Estimates for ideal, clean interfaces

We ran surrogate r2SCAN+rVV10 on the cubic NaCl(100)/tetragonal LaSF(001) interface and found that its ideal work of separation (W_sep) is 0.7 J m⁻². We ran surrogate r2SCAN+rVV10 on the cubic ScPt3(100)/cubic YPt2(110) interface and found that its ideal work of separation (W_sep) is 3.54 J m⁻². When the tetragonal Hf2Ge(101)/TaN(10-10) (P-6m2) interface is calculated with surrogate r2SCAN+rVV10, the ideal work of separation (W_sep) is 2.34 J m⁻². When the cubic Cs(110)/cubic LiI(100) interface is calculated with surrogate r2SCAN+rVV10 (remark: this method failed a lab check: work of separation), the ideal work of separation (W_sep) is 0.38 J m⁻².